Output of a DFT surrogate for real and hypothetical materials (not calculations):

Calculations on Ac4Y8Ta3SbO28 (space group Cm) with ML-r²SCAN yield a glass limit of κ_lat of 1.1 W m-1 K-1.
Calculations on Ti3GaC2 (space group P6_3/mmc) with ML-r²SCAN (remark: probably metallic, and in good metals electrons carry most of the heat) yield a glass limit of κ_lat of 1.9 W m-1 K-1.
With ML-r²SCAN, we obtain for AuGe2SiAs4 (space group Fmm2) (remark: probably metallic, and in good metals electrons carry most of the heat) a glass limit of κ_lat of 0.55 W m-1 K-1.
Calculations on ScTiMn4 (space group F-43m) with ML-r²SCAN (remark: probably metallic, and in good metals electrons carry most of the heat) yield a glass limit of κ_lat of 1.1 W m-1 K-1.
With ML-r²SCAN, we obtain for Tb2Ti2O5Se2 (space group I4/mmm) a glass limit of κ_lat of 1.0 W m-1 K-1.
With ML-r²SCAN, we obtain for ordered TiNiCuGa0.5Al0.5 (space group P-4m2) (remark: probably metallic, and in good metals electrons carry most of the heat) a glass limit of κ_lat of 1.2 W m-1 K-1.
Calculations on LiZn2ReO6 (space group Fm-3m) with ML-r²SCAN yield a glass limit of κ_lat of 1.3 W m-1 K-1.
With ML-r²SCAN, we obtain for ThHfPd6 (space group P6_3/mmc) (remark: probably metallic, and in good metals electrons carry most of the heat) a glass limit of κ_lat of 0.78 W m-1 K-1.
Calculations on SrMnGe3 (space group P6_3/mmc) with ML-r²SCAN (remark: probably metallic, and in good metals electrons carry most of the heat) yield a glass limit of κ_lat of 0.71 W m-1 K-1.
Calculations on Zr3IrSe (space group Cmcm) with ML-r²SCAN (remark: probably metallic, and in good metals electrons carry most of the heat) yield a glass limit of κ_lat of 0.75 W m-1 K-1.
Calculations on Ra2EuSbO6 (space group P21/c) with ML-r²SCAN yield a glass limit of κ_lat of 0.9 W m-1 K-1.
With ML-r2SCAN+U, we obtain for Y3ZrTiBi3O12 (space group R-3) a glass limit of κ_lat of 0.9 W m-1 K-1.